Estimated by a model fitted to DFT

crystal	functional	remark	work of separation [J/m²]
SiC2N4(100)/KZnF3(100) interface	ML-predicted r2SCAN+rVV10	-	0.8
PtSi(101)/LiI(111) interface	ML-predicted r2SCAN+rVV10	this method failed a lab check: work of separation	0.5
SnO2(100)/PrCuS2(001) interface	ML-predicted r2SCAN+rVV10	-	1
Ti(10-10)/Nb(100) interface	ML-predicted r2SCAN+rVV10	-	4.2
Ru(0001)/Si(111) interface	ML-predicted r2SCAN+rVV10	this method failed a lab check: work of separation	4.3
Hf3Al3C5(0001)/SrNbO3(100) interface	ML-predicted r2SCAN+rVV10	-	2.4
Sb2Te2Se(0001)/MnS(100) interface	ML-predicted r2SCAN+rVV10	-	0.4
Ta2N(11-2-1)/YAg(110) interface	ML-predicted r2SCAN+rVV10	-	2.7
CsF(100)/Mg3NF3(100) interface	ML-predicted r2SCAN+rVV10	-	1.4
R-3m Pt2Te3(0001) on P63/mmc Ru(10-10)	ML-predicted r2SCAN+rVV10	-	2.2
Al(100)/rhombohedral MoS2(0001) interface	ML-predicted r2SCAN+rVV10	this method failed a lab check: work of separation	0.4
Sc5Si3(10-10)/WN(10-10) interface	ML-predicted r2SCAN+rVV10	-	3
Co2FeAl(110)/Cu2GeSe3(010) interface	ML-predicted r2SCAN+rVV10	this method failed a lab check: work of separation	2.1
Ti5Se4(110)/TmAu(100) interface	ML-predicted r2SCAN+rVV10	-	1.9
PtAl(100)/SrY2O4(001) interface	ML-predicted r2SCAN+rVV10	this method failed a lab check: work of separation	1.6
Ta6S(001)/LaNi2(110) interface	ML-predicted r2SCAN+rVV10	-	3.9
PrMg2(111)/MgAg(100) interface	ML-predicted r2SCAN+rVV10	-	2
CdF2(111)/KNdS2(0001) interface	ML-predicted r2SCAN+rVV10	-	0.4
Au(100)/SrHBr(001) interface	ML-predicted r2SCAN+rVV10	this method failed a lab check: work of separation	0.5
Fm-3m Co2FeAl(111) on P-3m1 NiTe2(0001)	ML-predicted r2SCAN+rVV10	-	2.9
Hf2Ge(112)/IrSi(010) interface	ML-predicted r2SCAN+rVV10	-	3.7
Ir(111)/TaN-terminated ε-TaN-type TaN(0001) interface	ML-predicted r2SCAN+rVV10	this method has passed no lab check, and failed one on pairs that react	3.1
ScPd3(100)/Zr3Te(100) interface	ML-predicted r2SCAN+rVV10	-	3.3
K2MgH4(001)/NaHoS2(10-14) interface	ML-predicted r2SCAN+rVV10	-	0.6
Pa-3 PtP2(110) on I4/m Ba2CaWO6(112)	ML-predicted r2SCAN+rVV10	-	1.7
Rh(111)/RbDyS2(10-11) interface	ML-predicted r2SCAN+rVV10	this method failed a lab check: work of separation	1.3
Li(110) on TiO2(101) (rutile structure)	ML-predicted r2SCAN+rVV10	this method failed a lab check: a work of adhesion's change between two substrates	2.1
Pd(111)/C49-type TiSi2(111) interface	ML-predicted r2SCAN+rVV10	this method has passed no lab check, and failed one on pairs that react	4.1
Ti(0001)/KH(100) interface	ML-predicted r2SCAN+rVV10	this method failed a lab check: work of separation	0.8
PdAs2(111)/Rb2O(111) interface	ML-predicted r2SCAN+rVV10	this method failed a lab check: work of separation	0.9
SrHg(100)/Cs2HgO2(001) interface	ML-predicted r2SCAN+rVV10	this method failed a lab check: work of separation	0.3
Pb(111) on Nb2O5(111) (B-type pentoxide structure)	ML-predicted r2SCAN+rVV10	this method failed a lab check: a work of adhesion's change between two substrates	0.4